Estimated by a model fitted to DFT

[estimated HSE06] monoclinic HfO2, one N atom in an interstitial position and one Ba atom in place of a host Hf atom side by side (remark: shallow levels aren't counted): thermodynamic charge transition level (0/-1) from the valence band = 2.4 eV